At the ML-HSE06 + spin-orbit coupling level, the junction between aluminum phosphide and Al$_{0.4375}$In$_{0.5625}$As, coherently strained to (110)-oriented GaAs (remark: this method failed a lab check) shows a VBO (AlP − In$_{0.5625}$Al$_{0.4375}$As) of -0.9 eV.